Estimated by a model fitted to DFT

SiC (space group F-43m), interstitial tin diffusion, 3C, charge 0 by surrogate r2SCAN => energy barrier for diffusion (excluding formation) 2.12 eV